# Predictions of a model fitted to DFT (not simulated directly)

| formula | functional | remark | work of separation [J/m2] |
|---|---|---|---|
| stack of two Nb2TlSe3 monolayers | ML-r2SCAN+rVV10 | this method failed a lab check | 0.434 |
| bilayer SnCPH3O3 | ML-r2SCAN+rVV10 | this method failed a lab check | 0.205 |
| stack of two VS3 monolayers | ML-r2SCAN+rVV10 | this method failed a lab check | 0.343 |
| bilayer VTe2 | ML-r2SCAN+rVV10 | this method failed a lab check | 0.361 |